Values estimated by a neural network for known or invented materials.

ML-HSE06+SOC run on InP/In0.25Al0.75As0.875Sb0.125 heterostructure, pseudomorphic on GaAs(001) (remark: this method failed a lab check) finished: conduction band step from InP to In0.25Al0.75As0.875Sb0.125 = 0.35 eV
ML-HSE06+SOC run on Al0.0625Ga0.9375P0.625Sb0.375/Al0.875Ga0.125As on Ge(110) (remark: this method failed a lab check) finished: conduction band step from Al0.0625Ga0.9375P0.625Sb0.375 to Al0.875Ga0.125As = -0.14 eV